Compound & Symmetry & System & Method & Remark & Result \\
\hline
PrNbO4(010) with an AuSn(10-10) overlayer & - & - & ML-r2SCAN+rVV10 with HSE06 band edges & this method failed a lab check; 4f levels left out & n-type barrier height 1.1 eV \\
In2Se5 & I4/m & - & ML-r2SCAN and r2SCAN+rVV10 & - & optical dielectric constant 10 \\
Ni3B(010)/cubic SrZrO3(110) junction & - & - & ML-r2SCAN+rVV10 & this method failed a lab check & ideal work of separation 2.1 J/m^2 \\
a-Ge32Sb28Te15S25 & - & - & ML-r2SCAN+rVV10 & a learned potential made the glass & formation energy per atom 0.0 eV/atom \\
BaZn2N2 & I41/amd & N vacancy & ML-hybrid DFT (HSE06) & further charges may be stable & donor level (+/0) above Ev 1.8 eV \\
CaAu4Zn & Cmcm & - & ML-DFT (r2SCAN) & - & estimated band gap Eg 0.0 eV \\
hexagonal ZnS(10-10) [4H polytype]/InP(110) junction & - & - & ML-r2SCAN+rVV10 & this method failed a lab check & ideal work of separation 0.6 J/m^2 \\
SnInZnMgSr & I-42m & - & ML-DFT (r2SCAN) & - & bulk modulus B 44 GPa \\
Ni(111) deposited on Zr-terminated CaZrO3(010) & - & - & ML-r2SCAN+rVV10 with HSE06 band edges & - & n-type barrier height 2.5 eV \\
TlGeI3 & Pnma & - & ML-hybrid DFT (HSE06) & - & optical dielectric constant 7.0 \\
BaS2 & C2/c & at 300 K & ML-r2SCAN+rVV10 & - & lattice thermal conductivity κ_pure of isotopically pure material 3.2 W/(m·K) \\
MoS2 & P63/mmc & S-site N (N_S) & ML-hybrid DFT (HSE06) & further charges may be stable & acceptor level (0/-) above Ev 0.2 eV \\
Tm2NiB4O10 & P21/c & - & ML-DFT (r2SCAN) & - & conduction-band effective mass 16 m_0 \\
Y2Cu2O5 & Pna21 & (0 0 1) slab & ML-r2SCAN+U+rVV10 & - & surface energy per unit area 1.4 J/m^2 \\
CaAu2SnS4 & I222 & - & ML-r2SCAN+rVV10 & without LO-TO splitting & ω_max(Γ) 347 1/cm \\
ReSc2B2 & P4/mbm & (3 0 1) slab & ML-DFT (r2SCAN) & - & surface energy per unit area 2.3 J/m^2 \\